Approximate values: calculated results with some random noise added.

The metastable (-1/0) acceptor level above the valence band that approximate HSE06 assigns to the (H$_{\mathrm{i}}$–O$_{\mathrm{i}}$) defect complex in beta-silicon nitride (remark: the host may rearrange around H_i–O_i(-1)) is 1.0 eV.
The approximate r2SCAN number for the impurity energy in bulk Si$_{0.75}$Ge$_{0.25}$ relative to bulk silicon of interstitial O at the Si$_{0.75}$Ge$_{0.25}$/Si(001) interface (1.69×10¹⁴ atoms/cm²) (remark: the alloy is an ordered stand-in; a nearly equal site gives another shift) is 0.05 eV.
The (-1/0) acceptor level above the valence band for the (C$_{\mathrm{B}}$–v$_{\mathrm{B}}$) defect complex in c-boron nitride, according to approximate PBE0, is 2.21 eV.
For the E$_{m}$ (3D) for diffusion of interstitial Ta in bixbyite yttria (+5 charge state) (remark: r2SCAN's barrier changed by -0.42 eV from the smaller supercell to the larger, so it may not be converged in the cell's size; In r2SCAN a form with the displaced host atom further from the guest, or the host further rearranged, lies up to 0.8 eV below the lowest compact form), the approximate HSE06 value is 1.90 eV.
Within the approximate r²SCAN+rVV10 with HSE06 band edges approximation, the conduction band offset of SrIn$_{2}$P$_{2}$ with respect to Ge$_{2}$Sb$_{2}$Te$_{5}$ for SrIn$_{2}$P$_{2}$(0001)/Ge$_{2}$Sb$_{2}$Te$_{5}$(0001) takes the value 1.0 eV.
We consider a vanadium atom occupying a Si lattice site complexed with an interstitial H atom in 4H-silicon carbide, for which the approximate r2SCAN binding energy ((vanadium$_{\mathrm{Si}}$-H$_{\mathrm{i}}$)$^{•}$ formed from vanadium$_{\mathrm{Si}}^{×}$ + H$_{\mathrm{i}}^{•}$, positive if bound) is about 1.04 eV.
Q: What is the approximate r2SCAN binding energy ((N$_{\mathrm{O}}$-N$_{\mathrm{O}}$)$^{×}$ formed from N$_{\mathrm{O}}^{×}$ + N$_{\mathrm{O}}^{×}$, positive if bound) for the (N$_{\mathrm{O}}$–N$_{\mathrm{O}}$) defect complex in alpha-quartz germania? A: about 1.0 eV.
The predicted maximum saddle-point energy of jumps in which the solute moves for migration of the Mg$_{\mathrm{W}}$–v$_{\mathrm{W}}$ pair in tungsten, using approximate r2SCAN, is 0.9 eV.
[approximate r2SCAN] The maximum saddle-point energy of jumps in which the solute moves for migration of the Ti$_{\mathrm{Ta}}$–v$_{\mathrm{Ta}}$ pair in bcc tantalum metal is about 0.58 eV.
What does approximate r²SCAN with HSE06 band edges give for the barrier height Φ$_{Bp}$ of a Cr$_{3}$Si contact to Si(100), with interfacial Ag (remark: this method failed its lab check)? 0.59 eV.
Method: approximate r²SCAN+rVV10 with HSE06 band edges; property: barrier height Φ$_{Bn}$; structure: Im-3m Fe(110) on I-42d CdSnAs2(110) (remark: this method failed a lab check: a barrier's change between two metals on one substrate); value: about -0.76 eV.
Note on the (Ti$_{\mathrm{Hf}}$–v$_{\mathrm{O}}$) defect complex in hafnium orthosilicate (I4$_{1}$/amd): (+1/+2) double donor level above the valence band with approximate PBE0 is 3.0 eV.
